Output of a DFT surrogate (not first-principles results).

* Ga5Zr6 (P6_3/mmc): ML-r²SCAN bulk modulus 113 GPa
* C9Cd8Hf18N8 (P-3m1): ML-r²SCAN bulk modulus 169 GPa
* Cu2Si2Y (I4/mmm): ML-r²SCAN bulk modulus 127 GPa
* Ir2Mn2PdRhSc2 (P-6): ML-r²SCAN bulk modulus 166 GPa
* Ga2HoNi2Pt3 (P3m1): ML-r²SCAN bulk modulus 162 GPa
* Pu3HfCu13Ge3S19 (R3): ML-r²SCAN bulk modulus 69 GPa
* AsNiTh (P-6m2): ML-r²SCAN bulk modulus 134 GPa
* Ga2LaSi2Zr (P-3m1): ML-r²SCAN bulk modulus 96 GPa